Properties predicted by machine learning for real and hypothetical materials (not simulated directly)

Calculations on Tb15HgSe22 [C2/m, No. 12] with ML-r²SCAN+rVV10 yield a heat of formation of -2.12 eV atom⁻¹.
Calculations on K3SrPu2O9 [Cm] with ML-r²SCAN yield a hole effective mass mp* of 11.9 m_0.
With ML-r²SCAN, we obtain for glassy Te0.53As0.25Ge0.22 (remark: a learned potential made the glass) a static k value of 22.2.
With ML-r²SCAN+rVV10 with HSE06 band edges, we obtain for interstitial S in Al2S3 [Cc, No. 9] (in the growth that favours it most) (remark: further charges may be stable) a formation energy ΔEf with the Fermi level at the center of the bandgap of 1.35 eV.